Machine-learning estimates, not calculations

* HfZrO4 [Pc], first-neighbour pair formed by the O_i defect and one Na atom in place of a host Hf atom, an ordered alloy: ML-HSE06 (remark: shallow levels aren't counted) location of ε(+1/0) above the valence band edge 1.11 eV
* HfO2 [Pca21], complex of lutetium at a hafnium site and titanium at a hafnium site: estimated HSE06 (remark: shallow levels aren't counted) position of the +1/0 level above the VBM 0.56 eV
* bulk 2H-MoS2, substitutional F on the S sublattice next to Se in place of one S atom: ML-HSE06 (remark: shallow levels aren't counted) transition level above valence band (0/-1) 1.31 eV
* cubic CaF2, P on the Ca sublattice in the first coordination shell of Be occupying one Ca site: surrogate HSE06 (remark: shallow levels aren't counted) position of the +1/-1 level above the VBM 6.3 eV